Estimated by a model fitted to DFT

4H-SiC, V_{Si}-mediated N_{Si} diffusion, q = -1 by ML-HSE06 → migration barrier 6.73 eV